Machine-learning estimates, not calculations

V2C (010) [Pbcn]/Ta (110) [Im-3m]
functional: estimated r²SCAN+rVV10
work of separation: 5.28 J/m²

HfSiO4 (110) [I41/amd]/ScPO4 (110) [I41/amd]
functional: estimated r²SCAN+rVV10
work of separation: 1.3 J/m²

TaN (100) [Fm-3m]/Hf3AlN (010) [Cmcm]
functional: estimated r²SCAN+rVV10
work of separation: 3.46 J/m²

TiN (001) bonded to WSi2 (110)
functional: estimated r²SCAN+rVV10
remark: this method has passed no lab check, and failed one on pairs that react
work of separation: 2.02 J/m²

HfSiS (001) [P4/nmm]/CuTe (001) [Pmmn]
functional: estimated r²SCAN+rVV10
work of separation: 0.31 J/m²

Fd-3m MgCu2(100) on I4/mmm NbGa3(101)
functional: estimated r²SCAN+rVV10
work of separation: 2.89 J/m²

PtTe2 (0001) [P-3m1]/LiTl (110) [Pm-3m]
functional: estimated r²SCAN+rVV10
work of separation: 0.84 J/m²

CuI (10-10) [P63mc]/BiF3 (100) [Pnma]
functional: estimated r²SCAN+rVV10
work of separation: 0.37 J/m²

Mg (0001) [P63/mmc]/LiPd (10-10) [P-6m2]
functional: estimated r²SCAN+rVV10
work of separation: 2.83 J/m²

Ag(111) on Sb2O3(100) (valentinite structure)
functional: estimated r²SCAN+rVV10
remark: this method failed a lab check: a work of adhesion's change between two substrates
work of separation: 0.34 J/m²

Bi2Ir2O7 (100) [Fd-3m]/HfGe2 (010) [Cmcm]
functional: estimated r²SCAN+rVV10
work of separation: 2.77 J/m²

ErSb (100) [Fm-3m]/Ta5B6 (010) [Cmmm]
functional: estimated r²SCAN+rVV10
work of separation: 2.24 J/m²

TbVO4 (100) [I41/amd]/Sr2NI (0001) [R-3m]
functional: estimated r²SCAN+rVV10
work of separation: 0.24 J/m²

Os (10-10) [P63/mmc]/Mo3Si (110) [Pm-3n]
functional: estimated r²SCAN+rVV10
work of separation: 5.56 J/m²

NbP (103) [I41md]/TaSi2 (10-10) [P6422]
functional: estimated r²SCAN+rVV10
work of separation: 2.76 J/m²

Pmmn RuB2(100) on P63/mmc BaAgP(10-12)
functional: estimated r²SCAN+rVV10
remark: this method failed a lab check: work of separation
work of separation: 1.91 J/m²

NiS (10-11) [R3m]/TiAl (110) [P4/mmm]
functional: estimated r²SCAN+rVV10
work of separation: 3.1 J/m²

NbP (103) [I41md]/CuSe2 (001) [Pnnm]
functional: estimated r²SCAN+rVV10
work of separation: 1.29 J/m²

CuAu (101) bonded to LaGaO3 (010)
functional: estimated r²SCAN+rVV10
remark: this method failed a lab check: a work of adhesion's change between two substrates
work of separation: 1.58 J/m²

Co2MnSi (111) [Fm-3m]/Ru (0001) [P63/mmc]
functional: estimated r²SCAN+rVV10
work of separation: 4.57 J/m²

SrTl (100) [Pm-3m]/CuAlO2 (01-12) [R-3m]
functional: estimated r²SCAN+rVV10
remark: this method failed a lab check: work of separation
work of separation: 1.1 J/m²

MnPt (001) [P4/mmm]/MgH2 (100) [P42/mnm]
functional: estimated r²SCAN+rVV10
remark: this method failed a lab check: work of separation
work of separation: 1.64 J/m²

ZrO2 (111) [Fm-3m]/LaP (100) [Fm-3m]
functional: estimated r²SCAN+rVV10
work of separation: 0.78 J/m²

Pnma Co2Si(101) on R-3m KErTe2(0001)
functional: estimated r²SCAN+rVV10
remark: this method failed a lab check: work of separation
work of separation: 0.54 J/m²